According to ML-HSE06, cubic MnGd2O4 (Fd-3m) has an ε∞ of 3.85. At the ML-r2SCAN level, tetragonal CuAlGeTe4 (I-4) shows a clamped-ion permittivity ε∞ computed with the r2SCAN functional of 11.8.